Estimates, from a fitted model

For each compound: ML-estimated band gap [eV]; ML-estimated bulk modulus [GPa]; ML-estimated formation enthalpy per atom [eV/at.]; ML-estimated coefficient of thermal conductivity [W m⁻¹ K⁻¹]
P21/c Yb2PbCu0.8Zn0.2O6: 2.01 149 -2.34 2.5
Ge0.7TePb0.3: 0.51 34.2 -0.27 0.9
SrCeF4: 3.29 72 -4.14 2.2
Na0.8Li0.2YSi2O6: 7.25 89 -3.29 2.8
SiTe3Rh: 0.54 41.5 -0.33 2.2
Sb2Te2S0.94Se0.06: 0.49 39.3 -0.17 0.77
MnPO: 1.43 97 -1.39 6.4
Li2AlGaS4: 4.23 49.5 -1.36 6.2
Ho2Si4O11: 7.06 100 -3.44 3.4
Pt0.84Ti0.16S2: 0.72 57 -0.52 13
CsSmCo2PO7: 2.66 72 -2.41 1.9
Tl2Ag2GeSb2Te7: 0.42 26.2 -0.18 0.33
Bi2Te2.66Se0.34: 0.21 36.8 -0.18 1.1
K0.94Rb0.06ReO4: 4.43 22.0 -1.91 1.9
Eu4Au2S9: 1.24 62 -1.47 1.6
K1.26Cs0.74Gd2Sb2Se9: 1.39 26.1 -1.12 0.65
GeH5CCl2.31Br0.69N2: 3.71 10.8 -0.48 1.1
Sr3Si(SbSe4)2: 1.35 35.1 -1.17 0.49
Na2CaTe2: 3.19 26.8 -1.38 2.3
KSb(SeO4)2: 4.02 25.8 -1.26 2.2
Fd-3m Cu0.9Ag0.1In5S8: 1.37 74 -0.70 2.6
LaBiP2O8: 4.81 95 -2.68 1.8
YSc3S6: 1.94 76 -2.23 2.2
Cd3S2ICl: 2.69 32.8 -0.84 0.71
Pr0.5CsNd0.5S2O8: 6.95 41.2 -2.34 1.4
Bi4BrCl1.2I1.8O4: 1.90 42.0 -1.15 0.79
Mg0.75Cd0.25NiC4P4: 2.26 41.0 0.38 5.0
FeCu2Cl: 1.47 67 -0.29 14
P21 KEuGe0.93Si0.07S4: 1.69 27.3 -1.37 1.3
Cu2AlRb2S5: 1.98 28.9 -1.00 1.1
CoH6C5N2O6: 3.16 17.4 -0.68 1.9
ZnBAsS: 2.32 100 -0.44 18